Machine-learning estimates, not calculations

B on Hf's site next to Sr on Hf's site in HfZrO4 [Pc] (an ordered alloy) was studied in ML-predicted HSE (remark: shallow levels aren't counted), where its transition level ε(0/-) measured from the VBM equals 1.03 eV.